# ML estimates for materials that may not exist (not simulated directly)

ML-r²SCAN+rVV10 run on amorphous La63W31Ni6 oxide (remark: a learned potential made the glass) finished: elastic modulus (E) = 65 GPa
ML-r²SCAN+rVV10 run on amorphous Si7Se83Te10 (remark: a learned potential made the glass) finished: elastic modulus (E) = 12.6 GPa
ML-r²SCAN+rVV10 run on amorphous P20As16In5Se59 (remark: a learned potential made the glass) finished: elastic modulus (E) = 17.2 GPa
ML-r²SCAN+rVV10 run on glassy La₂O₃-Nb₂O₅-HfO₂ (molar ratio 35.6:33.9:30.5) (remark: a learned potential made the glass) finished: elastic modulus (E) = 86 GPa
ML-r²SCAN+rVV10 run on amorphous B54N25P21 at 3.429 g/cm³ (remark: a learned potential made the glass) finished: elastic modulus (E) = 519 GPa
ML-r²SCAN+rVV10 run on glassy Si₀.₅₅B₀.₃₂Mg₀.₁₃O₀.₈₂N₀.₅₉ (remark: a learned potential made the glass) finished: elastic modulus (E) = 113 GPa
ML-r²SCAN+rVV10 run on amorphous Sb36S64 (remark: a learned potential made the glass) finished: elastic modulus (E) = 19.7 GPa
ML-r²SCAN+rVV10 run on glassy As₇₃S₂₇ (remark: a learned potential made the glass) finished: elastic modulus (E) = 21.8 GPa
ML-r²SCAN+rVV10 run on glassy Nb₂O₅-SiO₂-ZrO₂ (molar ratio 78.6:14.3:7.1) (remark: a learned potential made the glass) finished: elastic modulus (E) = 65 GPa
ML-r²SCAN+rVV10 run on glassy Si₀.₆₇Ca₀.₃₃O₀.₉₈N₀.₄₆ (remark: a learned potential made the glass) finished: elastic modulus (E) = 101 GPa
ML-r²SCAN+rVV10 run on glassy SrO-Al₂O₃ (molar ratio 98.5:1.5) (remark: a learned potential made the glass) finished: elastic modulus (E) = 51.0 GPa
ML-r²SCAN+rVV10 run on glassy As₃₉S₂₅In₁₉Sb₁₇ (remark: a learned potential made the glass) finished: elastic modulus (E) = 37.8 GPa
ML-r²SCAN+rVV10 run on glassy Ta₂O₅-Al₂O₃-PbO (molar ratio 53.7:31.5:14.8) (remark: a learned potential made the glass) finished: elastic modulus (E) = 90 GPa
ML-r²SCAN+rVV10 run on amorphous W39Ge37Sn24 oxide (remark: a learned potential made the glass) finished: elastic modulus (E) = 49.3 GPa
ML-r²SCAN+rVV10 run on amorphous Pb8Ti92 (remark: a learned potential made the glass) finished: elastic modulus (E) = 87 GPa
ML-r²SCAN+rVV10 run on glassy Ti₇₁N₁₈W₁₁ (density 2.417 g/cm³) (remark: a learned potential made the glass) finished: elastic modulus (E) = 158 GPa